As2Ga2LaSi2 (P2_12_12_1) was studied in ML-r2SCAN+rVV10, where its bulk modulus B0 equals 75 GPa.
Within ML-r2SCAN+rVV10 with HSE06 band edges, the Li2Te(110)/CdTe(100) interface, fit 2 is found to have a ΔEv (Li2Te relative to CdTe) of -0.50 eV.